Surrogate-model predictions for known or invented materials:

1. monoclinic RaSnF4 (radium tin fluoride) (C2, No. 5): ML-r2SCAN+U+rVV10 shifted to the HSE06 gap optical anisotropy Δn (589 nm) 0.078
2. hexagonal Ag3AlLiB3S8 (P6_322, No. 182): ML-r2SCAN+rVV10 shifted to the HSE06 gap optical anisotropy Δn (589 nm) 0.181
3. trigonal Bi2Ba3O5Te (P-31m, No. 162): ML-r2SCAN shifted to the HSE06 gap optical anisotropy Δn (589 nm) 0.201
4. monoclinic ZnTlAsO4 (P2_1, No. 4): ML-r2SCAN shifted to the HSE06 gap optical anisotropy Δn (589 nm) 0.0224
5. trigonal KNaOsBr6 (potassium sodium osmium bromide) (P-31c, No. 163): ML-r2SCAN+rVV10 shifted to the HSE06 gap optical anisotropy Δn (589 nm) 0.140
6. monoclinic ScPS3F6 (C2/m, No. 12): ML-r2SCAN+rVV10 shifted to the HSE06 gap optical anisotropy Δn (589 nm) 0.45
7. Tl2NiAg5I2Br7 (P-1): ML-r2SCAN+rVV10 shifted to the HSE06 gap optical anisotropy Δn (589 nm) 0.128
8. orthorhombic Sc3RbP8O6 (Pca2_1, No. 29): ML-r2SCAN+rVV10 shifted to the HSE06 gap optical anisotropy Δn (589 nm) 0.227
9. monoclinic C10H11GeLa3 (P2_1/m, No. 11): ML-r2SCAN+rVV10 shifted to the HSE06 gap optical anisotropy Δn (589 nm) 0.233
10. triclinic C16H20Br2CdN8O6 (P-1, No. 2): ML-r2SCAN+rVV10 shifted to the HSE06 gap optical anisotropy Δn (589 nm) 0.46
11. YCrO4Br (C2/m): ML-r2SCAN shifted to the HSE06 gap optical anisotropy Δn (589 nm) 0.32
12. orthorhombic K3LiTc2O6 (potassium lithium technetium oxide) (Pna2_1, No. 33): ML-r2SCAN shifted to the HSE06 gap optical anisotropy Δn (589 nm) 0.221
13. monoclinic ZnSiGe3O8 (C2/m, No. 12): ML-r2SCAN+U shifted to the HSE06 gap optical anisotropy Δn (589 nm) 0.053
14. LiClO4·H2O (C2/c): an ML model of an independent-particle absorption spectrum (r2SCAN, shifted to HSE06's gap) optical anisotropy Δn (589 nm) 0.036
15. tetragonal Pb2Bi2InScO8 (I-4m2, No. 119): ML-r2SCAN shifted to the HSE06 gap optical anisotropy Δn (589 nm) 0.035
16. monoclinic Au3BaFr4I2F20 (Cc, No. 9): ML-r2SCAN shifted to the HSE06 gap optical anisotropy Δn (589 nm) 0.201